## Sc(0001)/ScB₂(101̄1) stack
ML-r²SCAN+rVV10 results
remark: this method failed a lab check
work of adhesion (limited to the metal's work of cohesion): 3.1 J m⁻²